Estimates, from a fitted model

# ML-estimated ionization potential [electron-volts]; ML-estimated Debye temperature θ_D [kelvin]; ML-estimated bulk modulus [GPa]; ML-estimated shear modulus [GPa]
Bi2Cr2O15Yb6 | 5.0, 378, 140, 68
BeSn2S5 | 6.5, 279, 40, 23
AlAs3La2 | 4.4, 287, 72, 38
H5IPbS6C2O | 6.5, 181, 13, 7.3
K2LiSb | 2.9, 204, 17, 9
Br6Rb2Se | 6.4, 138, 16, 7.7
FSeSmSr | 3.6, 258, 60, 33
CuC0.98B0.02SN (space group P63mc, No. 186) | 5.6, 261, 40, 15